{"compound": "Tl impurity in Al at T = 900 K", "method": "ML-r²SCAN", "grain boundary segregation free energy [eV]": -0.73}
{"compound": "Mo2N/O-terminated diamond(111)", "method": "ML-r2SCAN with HSE06 band edges", "remark": "this method failed a lab check", "electron injection barrier [eV]": 3.55}